Formula & Space group & Method & Sulfur adsorption energy E_ads at the HSE06-D4 level [eV] \\
\hline
VTe3(010) & Cmcm & an ML model of the study of adsorption in HSE06+D4 (starting from r2SCAN+rVV10's structures) & 0.77 \\